Surrogate-model predictions

formula  space group  system  functional  remark  result
zinc-blende CdTe  F-43m  F on Te's site next to interstitial N  estimated DFT-HSE06  shallow levels aren't counted  (2+/+) double donor level above the valence band 0.08 eV
hexagonal La$_{2}$O$_{3}$  -  complex formed by Al incorporated on the La sublattice and Se incorporated on the O sublattice  ML-estimated DFT-HSE06  shallow levels aren't counted  (2+/0) transition level above the valence band 1.81 eV
monoclinic HfO2  P21/c  C on O's site next to interstitial Fe  surrogate DFT-HSE06  shallow levels aren't counted  (8+/6+) transition level above the valence band 1.41 eV
AlN  -  complex formed by As incorporated on the N sublattice and Ba incorporated on the Al sublattice  ML-predicted DFT-HSE06  shallow levels aren't counted  (3+/2+) triple donor level above the valence band 1.02 eV
bixbyite In$_{2}$O$_{3}$  -  complex formed by K incorporated on the In sublattice and Zr incorporated on the In sublattice  ML-DFT-HSE06  shallow levels aren't counted  (+/0) donor level above the valence band 0.59 eV
HfO$_{4}$Zr  Pc, #7  complex formed by B incorporated on the Hf sublattice and W incorporated on the Hf sublattice, ordered arrangement of the alloy atoms  ML-DFT-HSE06  shallow levels aren't counted  (0/-) acceptor level above the valence band 3.78 eV
α-quartz O$_{2}$Si  -  complex formed by Li incorporated on the Si sublattice and P incorporated on the Si sublattice  ML-predicted DFT-HSE06  shallow levels aren't counted  (0/-) acceptor level above the valence band 2.85 eV
4H-CSi  -  complex formed by a C vacancy defect and an interstitial Fe atom  estimated DFT-HSE06  shallow levels aren't counted  (0/-) acceptor level above the valence band 2.45 eV
Ge  -  complex formed by a substitutional N dopant and an interstitial C atom  surrogate DFT-HSE06  shallow levels aren't counted  (0/-) acceptor level above the valence band 0.52 eV
alpha-Al2O3  R-3c  S on O's site next to Ti on Al's site  ML-predicted DFT-HSE06  shallow levels aren't counted  (0/-) acceptor level above the valence band 6.16 eV
β-Ga2O3  C2/m  Si on Ga's site next to interstitial vanadium (V, which isn't a vacancy)  ML-DFT-HSE06  shallow levels aren't counted  (2+/+) double donor level above the valence band 3.57 eV
Si  -  complex formed by an interstitial Cr atom and an interstitial vanadium atom  ML-DFT-HSE06  shallow levels aren't counted  (2+/+) double donor level above the valence band 0.28 eV
monoclinic ZrO2  P21/c  Na on Zr's site next to interstitial Co  ML-estimated DFT-HSE06  shallow levels aren't counted  (-/2-) double acceptor level above the valence band 3.46 eV
α-quartz GeO$_{2}$  P3$_{1}$21, #152  complex formed by In incorporated on the Ge sublattice and N incorporated on the O sublattice  ML-predicted DFT-HSE06  shallow levels aren't counted  (+/0) donor level above the valence band 2.24 eV
C  Fd-3m, #227  complex formed by a substitutional Be dopant and an interstitial Cr atom  ML-predicted DFT-HSE06  shallow levels aren't counted  (0/-) acceptor level above the valence band 3.62 eV
rutile O$_{2}$Ti  -  complex formed by Se incorporated on the O sublattice and Si incorporated on the Ti sublattice  ML-estimated DFT-HSE06  shallow levels aren't counted  (5+/4+) transition level above the valence band 0.26 eV
GaInO$_{4}$Zn  P2/m, #10  complex formed by Y incorporated on the Ga sublattice and an In vacancy defect, ordered arrangement of the alloy atoms  ML-predicted DFT-HSE06  shallow levels aren't counted  (0/2-) transition level above the valence band 1.43 eV
AsGa  -  complex formed by Se incorporated on the As sublattice and an interstitial Fe atom  ML-estimated DFT-HSE06  shallow levels aren't counted  (2+/+) double donor level above the valence band 0.35 eV
GaN  -  complex formed by O incorporated on the N sublattice and an interstitial Be atom  ML-predicted DFT-HSE06  shallow levels aren't counted  (3+/+) transition level above the valence band 2.56 eV
GaP  -  complex formed by Ca incorporated on the Ga sublattice and an interstitial N atom  estimated DFT-HSE06  shallow levels aren't counted  (0/-) acceptor level above the valence band 0.95 eV
2H-WSe2  P63/mmc  P on Se's site next to interstitial C  estimated DFT-HSE06  shallow levels aren't counted  (0/-) acceptor level above the valence band 1.4 eV
C-type O$_{3}$Y$_{2}$  -  complex formed by Sr incorporated on the Y sublattice and an interstitial Co atom  ML-predicted DFT-HSE06  shallow levels aren't counted  (2+/+) double donor level above the valence band 1.17 eV